Properties predicted by machine learning for possibly hypothetical materials (not simulated directly):

[ML-r2SCAN+rVV10 with HSE06 band edges] single-layer BiOI contacted by NiSi₂(111) (remark: this method failed a lab check): Schottky barrier height for electrons = -0.25 eV
[ML-r²SCAN] a-TiYOx (Ti:Y = 82:18) (remark: a learned potential made the glass): static relative permittivity εr = 29.3
[ML-r²SCAN] Li4OBr2 [I4/mmm]: estimated band gap = 5.26 eV
[ML-r²SCAN] Be₃Mo/a-HfO₂ interface, with 7 interfacial O atoms per nm² (remark: a learned potential made the glass; this method failed a lab check): effective work function = 3.77 eV
[ML-r2SCAN+D4] Mg₁₅NiS₁₆ [Im3̄m, #229]: shear modulus = 59 GPa
[ML-r2SCAN+rVV10] single-layer phosphorene contacted by Cd(0001): unrelaxed separation energy per unit area = 0.54 J/m²
[ML-r²SCAN] PuBe7Al7Au7 [R3m]: electrical resistivity at 300 K = 27.1 μΩ-cm
[ML-r2SCAN+rVV10] monolayer Sb2Te3 on HfTe2: unrelaxed separation energy per unit area = 0.25 J/m²
[ML-r2SCAN+rVV10 with HSE06 band edges] single-layer MoS₂ contacted by Pt(111) (remark: this method failed a lab check): Schottky barrier height for electrons = 0.88 eV
[ML-r²SCAN] a-Al₀.₃₈Ge₀.₃₃La₀.₂₉Ox (remark: a learned potential made the glass): ΔE_form = -2.97 eV/atom
[an ML model of the study of adsorption in HSE06+D4 (starting from r2SCAN's structures)] Mn₃Ta₂S₈ [Pbam, #55], (201)-oriented surface: hydrogen adsorption energy E_ads at the HSE06-D4 level = 0.08 eV
[ML-r2SCAN+rVV10] amorphous Si87B7Al5Y1 oxide (remark: a learned potential made the glass): per-atom formation energy = -2.96 eV/atom